CdCs4Ge2O7 (P21) by ML-DD-r2SCANH with spin-orbit coupling -> predicted energy gap 6.21 eV
film of TiN(100) (Fm-3m) on SrAl4O7(100) (C2/c) by ML-r2SCAN+rVV10 with HSE06 band edges (remark: this method failed a lab check) -> n-type SBH 0.94 eV
AgMg(110) on BeAl2O4(100) (olivine structure) by ML-r2SCAN+rVV10 (remark: this method failed a lab check) -> ideal work of separation (W_sep) 1.68 J/m^2
Ag2AsGa2 (C2/c) by ML-r2SCAN -> Drude plasma frequency 4.05 eV